Within ML-r2SCAN+rVV10, amorphous Si83Al11Sr6 oxide (remark: a learned potential made the glass) is found to have an energy of formation ΔE_f of -3.02 eV per atom. Within ML-r2SCAN+rVV10, Hf7Ge3 metallic glass (remark: a learned potential made the glass) is found to have an energy of formation ΔE_f of -0.40 eV per atom. Within ML-r2SCAN+rVV10, a-Hf13.9Al12Si10.6O56.5N7 (remark: a learned potential made the glass) is found to have an energy of formation ΔE_f of -3.09 eV per atom. Within ML-r2SCAN+rVV10, amorphous Sn40Zn26In22Cu12 oxide (remark: a learned potential made the glass) is found to have an energy of formation ΔE_f of -1.69 eV per atom. Within ML-r2SCAN+rVV10, a-Ta-Ge-Zr-O (cation ratio Ta:Ge:Zr = 55:38:7) (remark: a learned potential made the glass) is found to have an energy of formation ΔE_f of -2.60 eV per atom. amorphous hafnium-sulfur (13 at.% Hf and 87 at.% S) was studied in ML-r2SCAN+rVV10 (remark: a learned potential made the glass), where its energy of formation ΔE_f equals -0.37 eV per atom. a-Ge-Nb-Si-O (cation ratio Ge:Nb:Si = 57:27:16) was studied in ML-r2SCAN+rVV10 (remark: a learned potential made the glass), where its energy of formation ΔE_f equals -2.23 eV per atom. amorphous germanium-arsenic-selenium-sulfur (42 at.% Ge, 25 at.% As, 15 at.% Se and 18 at.% S) was studied in ML-r2SCAN+rVV10 (remark: a learned potential made the glass), where its energy of formation ΔE_f equals -0.05 eV per atom. amorphous cobalt-nickel-phosphorus (14 at.% Co, 10 at.% Ni and 76 at.% P) was studied in ML-DFT (r2SCAN) (remark: a learned potential made the glass), where its energy of formation ΔE_f equals -0.16 eV per atom. Within ML-r2SCAN+rVV10, amorphous Ti48La29Ta23 oxide (remark: a learned potential made the glass) is found to have an energy of formation ΔE_f of -3.43 eV per atom. Within ML-r2SCAN+rVV10, amorphous tin-germanium-tellurium (2 at.% Sn, 48 at.% Ge and 50 at.% Te) (remark: a learned potential made the glass) is found to have an energy of formation ΔE_f of 0.07 eV per atom. Within ML-r2SCAN+rVV10, a-Hf20.7Al15.6Zr2.7O42N18.9 (remark: a learned potential made the glass) is found to have an energy of formation ΔE_f of -2.87 eV per atom.